Surrogate-model predictions for materials that may not exist:

| Compound | Symmetry | Method | Result |
|---|---|---|---|
| Hf3Te2(001) (I4/mmm) on MoS2(0001) (P6_3/mmc), lattice match 2 | - | ML-r2SCAN+rVV10 | interface dipole -0.5 eV |
| Ag3In(PO4)2 | C2/m | ML-HSE06 hybrid DFT | predicted band gap with spin-orbit coupling 3.0 eV |
| Zn5Mn2As | Pbam | ML-r2SCAN meta-GGA | absorption of a small sphere in water (400 to 700 nm) 13 μm²/μm³ |
| Hf2V2Ga3Co15 | P-3m1 | ML-r2SCAN meta-GGA | lead of parallel spins over the best other order 7 meV per magnetic atom |